Surrogate-model predictions for real and hypothetical materials.

* Cd2CoF6 (space group P21/c): ML-r²SCAN+U energy distance to the next-lowest conduction band with the same spin orientation 1.38 eV
* Ga8MnZn3O16 (space group P-4m2): ML-r²SCAN+U energy distance to the next-lowest conduction band with the same spin orientation 2.28 eV
* MnEuInF6 (space group P-31c): ML-r²SCAN+U energy distance to the next-lowest conduction band with the same spin orientation 0.81 eV
* Ba3ClRuIrO9 (space group Cc): ML-DFT-r2SCAN energy distance to the next-lowest conduction band with the same spin orientation 0.02 eV
* AlGe6Mo3AsS24 (space group C2/m): ML-r²SCAN+rVV10 energy distance to the next-lowest conduction band with the same spin orientation 0.05 eV
* Cr3GaNi2O8 (space group R-3m): ML-r²SCAN+U energy distance to the next-lowest conduction band with the same spin orientation 0.02 eV
* V2SnBaO8 (space group P1): ML-r²SCAN+U energy distance to the next-lowest conduction band with the same spin orientation 0.07 eV
* Mo2VFrO8 (space group P-3m1): ML-r²SCAN+U energy distance to the next-lowest conduction band with the same spin orientation 0.94 eV
* MoB2S4 (space group P-3m1): ML-r²SCAN+rVV10 energy distance to the next-lowest conduction band with the same spin orientation 0.07 eV
* NiZn2V3BeMnO10 (space group C2/c): ML-r²SCAN+U energy distance to the next-lowest conduction band with the same spin orientation 0.03 eV
* Fe3Sb3PtS5O6 (space group P6_3/m): ML-r²SCAN+U energy distance to the next-lowest conduction band with the same spin orientation 0.01 eV
* Pr2CrTiO8 (space group Cmmm): ML-DFT-r2SCAN energy distance to the next-lowest conduction band with the same spin orientation 0.13 eV
* NiZnF4 (space group P-4m2): ML-r²SCAN+U energy distance to the next-lowest conduction band with the same spin orientation 0.57 eV
* Cr2ScSbO8 (space group Cm): ML-DFT-r2SCAN energy distance to the next-lowest conduction band with the same spin orientation 0.46 eV
* MnI2Cl8 (space group P4_2/n): ML-r²SCAN+U energy distance to the next-lowest conduction band with the same spin orientation 0.04 eV
* CeCoTlCl6 (space group C2): ML-r²SCAN+U+rVV10 energy distance to the next-lowest conduction band with the same spin orientation 0.11 eV
* GdNHI (space group P63mc): ML-r²SCAN+rVV10 energy distance to the next-lowest conduction band with the same spin orientation 0.00 eV
* MnAg2SrCl6 (space group R-3): ML-r²SCAN+U+rVV10 energy distance to the next-lowest conduction band with the same spin orientation 0.89 eV
* RuInNi2O6 (space group P1): ML-r²SCAN+U energy distance to the next-lowest conduction band with the same spin orientation 0.25 eV
* BiMnO5P (space group P-1): ML-r²SCAN+U energy distance to the next-lowest conduction band with the same spin orientation 0.12 eV
* V3SeClBr6 (space group P2_1/c): ML-r²SCAN+U+rVV10 energy distance to the next-lowest conduction band with the same spin orientation 0.00 eV
* PuCs2S3 (space group P2_1/m): ML-r²SCAN+rVV10 energy distance to the next-lowest conduction band with the same spin orientation 0.01 eV
* CdNiF5 (space group P-1): ML-r²SCAN+U energy distance to the next-lowest conduction band with the same spin orientation 1.04 eV
* InRuTaO6 (space group P42nm): ML-DFT-r2SCAN energy distance to the next-lowest conduction band with the same spin orientation 0.01 eV